Crystal, Method, Remark, Ec − EF at the interface [eV]
La2Ni3/H-terminated diamond(111) metal-semiconductor junction, ML-r2SCAN with HSE06 band edges, this method failed a lab check, 3.21
PdTe2/6H-SiC(0001) metal-semiconductor junction, ML-r2SCAN with HSE06 band edges, this method failed a lab check, 0.84